# Values estimated by a neural network for real and hypothetical materials (not simulated directly)

## cubic Ta3Au [#223], (321) slab
ML-DFT (r2SCAN) results
γ_surf: 2.58 J/m^2

## orthorhombic Mn2CuIrPdS6 [#74]
ML-DFT (r2SCAN) results
E_form: -0.65 eV/atom